Machine-learning estimates, not calculations

{"compound": "gallium(III) phosphide (GaP)", "system": "migration of the N interstitial, q=+1", "method": "ML-estimated HSE06 hybrid DFT", "migration barrier [eV]": 1.6}